Surrogate-model predictions for known or invented materials (not first-principles results):

Formula, Functional, Remark, W_sep [J/m²]
NiGe(101) [Pnma]/Si2N2O(110) [Cmc21] junction, ML-r2SCAN+rVV10, this method failed a lab check, 1.7
"Sr2TiO4(001) [I4/mmm]/MoSi2(001) [I4/mmm] junction, coincidence cell 3", ML-r2SCAN+rVV10, this method failed a lab check, 1.3
Fm-3m YH2(111) on C2/c BiVO4(010), ML-r2SCAN+rVV10, this method failed a lab check, 1.9
Ag2SeO4(001) [Fddd]/BaTiO3(100) [P4mm] junction, ML-r2SCAN+rVV10, this method failed a lab check, 1.1
Zr3Al3C5(0001) [P63/mmc]/Bi3Se4(0001) [R-3m] junction, ML-r2SCAN+rVV10, this method failed a lab check, 2.0
I41/amd Sn(110) on Imma MgB7(010), ML-r2SCAN+rVV10, this method failed a lab check, 2.0
BaHBr(001) [P4/nmm]/BN(0001) [P63/mmc] junction, ML-r2SCAN+rVV10, this method failed a lab check, 0.2
MgAu(110) [Pm-3m]/CsF(100) [Fm-3m] junction, ML-r2SCAN+rVV10, this method failed a lab check, 0.6
"Ca4As2O(001) [I4/mmm]/CaF2(110) [Fm-3m] junction, coincidence cell 2", ML-r2SCAN+rVV10, this method failed a lab check, 0.8
FeNi3(110) [Pm-3m]/PbBr2(001) [Pnma] junction, ML-r2SCAN+rVV10, this method failed a lab check, 1.2
RbGeI3(100) [Pm-3m]/C(100) [Fd-3m] junction, ML-r2SCAN+rVV10, this method failed a lab check, 1.3
TaB2(10-12) [P6/mmm]/NaMgF3(001) [Pnma] junction, ML-r2SCAN+rVV10, this method failed a lab check, 1.1
Hf3AlN(001) [Cmcm]/Ca2Sn(001) [Pnma] junction, ML-r2SCAN+rVV10, this method failed a lab check, 1.7
Ta(110) [Im-3m]/LaAlO3(11-20) [R-3c] junction, ML-r2SCAN+rVV10, this method failed a lab check, 2.1
"Fm-3m SrO(100) on Pm-3m TaIr3(100), fit 3", ML-r2SCAN+rVV10, this method failed a lab check, 1.9
P63/mmc Mg(0001) on Pm-3m BaZrO3(100), ML-r2SCAN+rVV10, this method failed a lab check, 0.8